Values estimated by a neural network for real and hypothetical materials (not simulated directly).

| formula | space group | functional | remark | result |
|---|---|---|---|---|
| amorphous Ga65Y35 oxynitride with 35% N | - | ML-r²SCAN | a learned potential made the glass | formation energy per atom (ΔEf) -2.10 eV/atom |
| Al₃SnNi₄ | R3 | ML-r²SCAN | - | predicted VBM–CBM gap 0.00 eV |
| Hf2Mg21Sc31In3Ag7 | P4/mmm | ML-r²SCAN | - | shear modulus 32.8 GPa |
| Fm-3m CaSe(100) on C2/m SrBi2O4(100) | - | ML-r2SCAN+rVV10 | this method failed a lab check | work of separation 0.34 J/m^2 |
| melt-quenched amorphous WO₃-Al₂O₃-HfO₂ (molar ratio 52.4:22:25.6) | - | ML-r2SCAN with HSE06's shift | a learned potential made the glass; this method failed a lab check | predicted Tauc-plot optical bandgap 4.27 eV |
| TaC(100) contact to single-layer SnS₂ | - | ML-r2SCAN+rVV10 with HSE06 band edges | this method failed a lab check | electron barrier height 0.14 eV |
| melt-quenched amorphous TeO₂-Al₂O₃-ZnO (molar ratio 66.3:16.3:17.4) | - | ML-r2SCAN+rVV10 | a learned potential made the glass | density 4.95 g/cm³ |
| hexagonal NbB₂(0001)/rhombohedral BaSnF₆(112̄0) junction | - | ML-r2SCAN+rVV10 | this method failed a lab check | work of separation 2.13 J/m^2 |